Estimates from a network trained on simulations for known or invented materials:

## Mg<sub>2</sub>Si<sub>2</sub>As<sub>3</sub>P(10-1) slab (space group C2, no. 5)
ML-DFT-r2SCAN results
E<sub>surf</sub>: 0.81 J/m2

## MgSc6Ti6In3Ir2 (space group P3m1)
ML-DFT-r2SCAN results
ω<sub>p</sub>: 1.32 eV

## Lu15YO16Se8 (space group Cm)
ML-DFT-r2SCAN results
remark: without LO-TO splitting
maximum zone-center phonon frequency (no LO-TO splitting): 606 1/cm

## NiB(111)/trigonal La<sub>2</sub>O<sub>3</sub>(0001) interface, lattice match 2
ML-r²SCAN+rVV10 with HSE06 band edges results
remark: this method failed a lab check
φ<sub>Bn</sub>: 2.34 eV

## Cs<sub>2</sub>PbPuSe<sub>4</sub> (space group P2/m, no. 10)
ML-r²SCAN+rVV10 results
modulus of rigidity: 17.3 GPa

## Pnma IrGe(001) on P4mm BaTiO3(100)
ML-r²SCAN+rVV10 results
remark: this method failed a lab check
W<sub>sep</sub>: 1.33 J/m2

## interface of SrSn<sub>x</sub>Ti<sub>1−x</sub>O<sub>3</sub> (x = 0.75) with Sr<sub>0.5</sub>Ca<sub>0.5</sub>Zr<sub>0.5</sub>Hf<sub>0.5</sub>O<sub>3</sub> (substrate: LaScO<sub>3</sub>(001))
an ML model of a dielectric-dependent hybrid+SOC results
remark: this method failed a lab check
valence band lineup (first layer measured from the second layer): 0.15 eV

## Si<sub>28</sub>As<sub>8</sub>Sb<sub>64</sub> glass
ML-DFT-HSE06 results
remark: a learned potential made the glass
predicted electronic gap not counting tail states: 1.36 eV